S4V5 (space group No. 12), S–V antisite pair, charge: 0 by ML-r2SCAN meta-GGA => E_f (close antisite pair) 5.31 eV
BiCuO2 (space group No. 194), nitrogen on the oxygen site by ML-r2SCAN with HSE06 band edges (remark: further charges may be stable) => acceptor ionization energy (0/-) 0.39 eV
CsGaSnTe4 (space group P4/n), (100) surface, from the bulk band edges by ML-HSE06 hybrid DFT => ionization potential 5.56 eV
CaZn2As2 (10-11) (P-3m1)/Ge (111) (Fd-3m) by ML-r2SCAN+rVV10 with HSE06 band edges => valence band offset of CaZn2As2 with respect to Ge -0.18 eV
Fm-3m CdF2(110) on P63mc ScN(11-20) by ML-r2SCAN+rVV10 (remark: this method failed a lab check) => interfacial work of separation 2.29 J/m2
glassy Si–Mg–Sc–O (24.4 at.% Si, 9.2 at.% Mg, 3.3 at.% Sc and 63 at.% O) by ML-HSE06 hybrid DFT (remark: a learned potential made the glass) => estimated Eg including tail states 5.60 eV
InAlAs2 (001) covered by Zr2Cu by ML-r2SCAN with HSE06 band edges (remark: this method failed a lab check) => electron Schottky barrier 0.40 eV
LiMg2NTe (space group No. 123) by ML-r2SCAN meta-GGA => optical permittivity ε_opt 7.31
Ag2MnOs3 (space group No. 164) by ML-r2SCAN meta-GGA => estimated energy band gap 0.00 eV
CdCu2Se3SiTe (space group No. 8), nitrogen on the tellurium site by ML-HSE06 hybrid DFT (remark: further charges may be stable) => acceptor ionization energy (0/-) 0.03 eV
AsPO4 (space group Pnma) by ML-HSE06+D3 => estimated energy band gap 6.50 eV
a-Ta0.9Hf0.1O2.45/Si insulator-semiconductor interface by ML-r2SCAN with hybrid band edges (remark: a learned potential made the glass; this method failed a lab check) => conduction band offset of Ta0.9Hf0.1O2.45 with respect to Si 0.67 eV
interface of NaNbO3 with KNb0.75Ta0.25O3, pseudomorphic on NdScO3(001) by an ML model of a dielectric-dependent hybrid with spin–orbit coupling (remark: this method failed a lab check) => valence band offset of NaNbO3 with respect to KTa0.25Nb0.75O3 0.06 eV
TiGa3Si2 (space group R-3m), Ti and Si on each other's sites, charge: 0 by ML-r2SCAN meta-GGA => E_f (close antisite pair) 1.91 eV
Au2BGaS4 (space group No. 82) by ML-r2SCAN+rVV10 => modulus of rigidity (G) 25.6 GPa
AgCa2Ge2Li3O8 (space group No. 16) by ML-HSE06 hybrid DFT => estimated energy band gap 3.72 eV